Machine-learning estimates, not calculations

formula & theory & remark & ideal work of separation [J/m²] \\
\hline
gadolinium antimonide (100)/titanium carbide (100) interface & ML-predicted r2SCAN+rVV10 & - & 1.89 \\
pentaniobium trisilicide (110)/hafnium disilicide (001) interface & ML-predicted r2SCAN+rVV10 & - & 3.53 \\
palladium(111)/zirconium(10$\bar{1}$0) interface & ML-predicted r2SCAN+rVV10 & - & 5.05 \\
P-6m2 NbN(10-10) on Fm-3m K2Se(111) & ML-predicted r2SCAN+rVV10 & this method failed a lab check: work of separation & 0.48 \\
I41/amd CaCrO4(100) on I4/mmm Ba2PbO4(112) & ML-predicted r2SCAN+rVV10 & - & 0.83 \\
P-4m2 HgCdTe2(001) [zincblende (100)] on Fm-3m NaF(100) & ML-predicted r2SCAN+rVV10 & - & 0.26 \\
niobium(100)/molybdenum phosphide (10$\bar{1}$1) interface & ML-predicted r2SCAN+rVV10 & - & 4.3 \\
CoAl(110) on La-ended La2SiO5(010) (X1 oxyorthosilicate structure) & ML-predicted r2SCAN+rVV10 & this method failed a lab check: a work of adhesion's change between two substrates & 1.16 \\
cobalt monosilicide (110)/Sc$_{3}$InN(110) interface & ML-predicted r2SCAN+rVV10 & - & 3.03 \\
hexagonal silicon nitride (11$\bar{2}$0)/titanium dioxide (100) (P4$_{2}$/mnm) interface & ML-predicted r2SCAN+rVV10 & - & 1.96 \\
copper selenophosphate (010)/sodium iodide (110) interface & ML-predicted r2SCAN+rVV10 & - & 0.36 \\
nickel(111) in contact with palladium monosilicide (011) (MnP structure) & ML-predicted r2SCAN+rVV10 & this method has passed no lab check, and failed one on pairs that react & 3.63 \\
Ta$_{5}$N$_{6}$(10$\bar{1}$0)/Hf$_{3}$Te$_{2}$(001) interface & ML-predicted r2SCAN+rVV10 & - & 1.2 \\
thorium mononitride (111)/ditungsten boride (101) interface & ML-predicted r2SCAN+rVV10 & - & 3.89 \\
chromium(100)/barium orthostannate (001) interface & ML-predicted r2SCAN+rVV10 & this method failed a lab check: work of separation & 0.94 \\
1T'-MoTe$_{2}$(001)/Pd$_{3}$S(001) interface & ML-predicted r2SCAN+rVV10 & - & 1.36 \\